Machine-learning estimates, not calculations

Crystal & Theory & Work of separation [J/m²] \\
\hline
RbLaO2(0001) (R-3m)/Rb2S3(110) (Cmc2_1) stack & surrogate r2SCAN+rVV10 & 0.29 \\
CuAl2(211) (I4/mcm)/PtSe2(0001) (P-3m1) stack & surrogate r2SCAN+rVV10 & 0.85 \\